Estimated by a model fitted to DFT

formula & space group & case & functional & remark & result \\
\hline
gallium(III) nitride & - & P_{Ga}-Ca_{Ga} complex & ML-HSE06 & - & E_bind (EF at the CBM, isolated defects minus complex) 0.94 eV \\
BN & P63/mmc & K migration by the interstitial mechanism, hexagonal, charge +1 & ML-predicted r2SCAN & - & migration barrier 0.27 eV \\
anatase titania & I4_1/amd & Cr_{i}-Sc_{Ti} complex & ML-predicted HSE06 & - & E_bind (Sc_{Ti}′ + Cr_{i}^• -> (Sc_{Ti}-Cr_{i})^×, isolated defects minus complex) 0.24 eV \\
monoclinic HZO & Pc & Mn_{i} diffusion, ordered ferroelectric, charge state 0 & ML-predicted r2SCAN & - & migration barrier 1.66 eV \\
aluminum nitride & - & N_{i}-Mn_{i} complex & ML-predicted HSE06 & - & E_bind (Mn_{i}^× + N_{i}′ -> (Mn_{i}-N_{i})′, isolated defects minus complex) 1.16 eV \\
bixbyite In2O3 & Ia-3 & W on In's site next to W on In's site & ML-HSE06 & - & E_bind (W_{In}^••• + W_{In}^••• + 2 e⁻ -> (W_{In}-W_{In})^••••, isolated defects minus complex) -0.97 eV \\
zinc-blende GaP & F-43m & Zn on Ga's site next to interstitial F & ML-predicted HSE06 & - & E_bind (EF at the VBM, isolated defects minus complex) 0.58 eV \\
ferroelectric orthorhombic hafnium dioxide & - & Mn_{i}-Sc_{Hf} complex & ML-predicted HSE06 & shallow levels aren't counted & (0/1+) charge transition level below the CBM 3.01 eV \\
hexagonal silicon carbide & P6_3mc & Fe_{i} diffusion, 4H, charge state +3 & ML-r2SCAN & - & migration barrier 2.79 eV \\
tetragonal zirconium orthosilicate & I4_1/amd & V_{Si}-Zn_{Zr} complex & ML-predicted HSE06 & - & E_bind (Zn_{Zr}′ + V_{Si}^× -> (Zn_{Zr}-V_{Si})′, isolated defects minus complex) 1.02 eV \\
2H-WSe2 & P63/mmc & Zn on W's site next to interstitial F & ML-predicted HSE06 & shallow levels aren't counted & (2−/1−) charge transition level below the CBM 0.61 eV \\
C & Fd-3m & Ag on C's site next to interstitial Cl & ML-estimated HSE06 & - & E_bind (Ag_{C}′ + Cl_{i}^• -> (Ag_{C}-Cl_{i})^×, isolated defects minus complex) 4.01 eV \\
cubic Sc2O3 & Ia-3 & C on O's site next to Ti on Sc's site & ML-estimated HSE06 & shallow levels aren't counted & (2−/1−) charge transition level above the VBM 5.2 eV \\
rhombohedral lanthanum aluminum oxide & R-3c & In_{i} diffusion, rhombohedral, charge state +1 & ML-predicted r2SCAN & - & migration barrier 1.12 eV \\
monoclinic zirconium oxide & - & V_{O}-V_{O} complex & ML-HSE06 & - & E_bind (V_{O}^• + V_{O}^•• -> (V_{O}-V_{O})^•••, isolated defects minus complex) -0.24 eV \\
wurtzite ZnO & P63mc & Mn on Zn's site next to S on O's site & ML-predicted HSE06 & shallow levels aren't counted & (0/1+) charge transition level above the VBM 1.11 eV \\
α-aluminium oxide & R-3c & Na_{Al}-In_{Al} complex & estimated HSE06 & - & E_bind (In_{Al}^× + Na_{Al}′ -> (In_{Al}-Na_{Al})′, isolated defects minus complex) 0.22 eV \\
gallium(III) arsenide & - & vacancy-mediated Si diffusion on the As sublattice, charge state 0 & ML-predicted r2SCAN & - & migration barrier 2.55 eV \\
aluminum arsenide & - & Be_{i}-Ga_{Al} complex & estimated HSE06 & - & E_bind (EF at the CBM, isolated defects minus complex) 0.16 eV \\
germanium & - & Si_{i} diffusion, charge state +2 & estimated r2SCAN & - & migration barrier 0.98 eV \\
diamond cubic Si & Fd-3m & Bi on Si's site next to interstitial Cu & surrogate HSE06 & - & E_bind (Bi_{Si}^× + Cu_{i}^× -> (Bi_{Si}-Cu_{i})^×, isolated defects minus complex) 0.31 eV \\
tetragonal SrTiO3 & I4/mcm & Ga on Ti's site next to Si on Sr's site & ML-predicted HSE06 & shallow levels aren't counted & (1−/1+) charge transition level above the VBM 3.07 eV \\
argutite (germanium oxide) & - & Cu_{i}-C_{i} complex & surrogate HSE06 & - & E_bind (C_{i}^× + Cu_{i}^• -> (C_{i}-Cu_{i})^•, isolated defects minus complex) 1.27 eV \\
A-lanthanum(III) oxide & - & Fe_{i}-Fe_{i} complex & surrogate HSE06 & - & E_bind (Fe_{i}^•• + Fe_{i}^•• -> (Fe_{i}-Fe_{i})^••••, isolated defects minus complex) -0.05 eV \\
indium(III) phosphide & - & Ga_{In}-As_{In} complex & surrogate HSE06 & shallow levels aren't counted & (0/1+) charge transition level above the VBM 0.89 eV \\
β-silicon nitride & - & Cr_{i}-Al_{Si} complex & estimated HSE06 & - & E_bind (Al_{Si}^× + Cr_{i}^•• -> (Al_{Si}-Cr_{i})^••, isolated defects minus complex) 1.68 eV \\
cubic yttrium(III) oxide & - & P_{Y}-Hf_{Y} complex & ML-predicted HSE06 & shallow levels aren't counted & (2−/1−) charge transition level above the VBM 5.03 eV \\
zinc telluride & - & Co_{i} diffusion, charge state 0 & surrogate r2SCAN & - & migration barrier 0.29 eV \\
alpha-calcium fluoride & - & C_{i}-In_{Ca} complex & surrogate HSE06 & - & E_bind (In_{Ca}^• + C_{i}^• -> (In_{Ca}-C_{i})^••, isolated defects minus complex) -0.13 eV \\
zincblende SiGe & - & Pt_{Si}-N_{Si} complex, chemically ordered alloy & estimated HSE06 & shallow levels aren't counted & (1−/0) charge transition level above the VBM 0.52 eV \\
titanium mononitride & - & He_{i} diffusion & ML-predicted r2SCAN & - & migration barrier 0.69 eV \\
2H-molybdenum(IV) sulfide & P6_3/mmc & Cu_{i}-O_{S} complex & surrogate HSE06 & - & E_bind (O_{S}^× + Cu_{i}^• -> (O_{S}-Cu_{i})^•, isolated defects minus complex) 0.2 eV \\